Properties predicted by machine learning for possibly hypothetical materials (not first-principles results).

β-Al0.75Ga1.25O3/β-AlIn0.5Ga0.5O3 on β-Ga2O3(010) by an ML model of a dielectric-dependent hybrid with spin–orbit coupling (remark: this method failed a lab check) → conduction band offset of the second layer with respect to the first layer -0.74 eV
Ge5Se6 (R-3m) by ML-r2SCAN, quasi-harmonic to first order → mean linear thermal expansion coefficient at 300 K from r2SCAN 17.4 ×10⁻⁶ K⁻¹
42.9ZrO2–19Ta2O5–38.1SiO2 glass (mol%) by ML-r2SCAN+rVV10 (remark: a learned potential made the glass) → mass density (ρ) 5.18 g/cm³
Fr2LiAg3F12 (I-4) by ML-r2SCAN meta-GGA → effective hole mass 17.9 mₑ
Cu2HgSiIn4 (Pmn21), Cu and Hg on each other's sites, charge: 0 by ML-r2SCAN meta-GGA → formation energy of a close antisite pair 0.21 eV
57.6ZrO2–29.4HfO2–13Al2O3 glass (mol%) by ML-r2SCAN+rVV10 (remark: a learned potential made the glass) → per-atom formation energy -3.59 eV atom⁻¹
Hf5Ga2Sc2O16 (C2/m), (101) facet, from the bulk band edges by ML-r2SCAN+U → IP 7.23 eV
NbCoO4 (C2/m) by ML-r2SCAN+U → effective hole mass 4.1 mₑ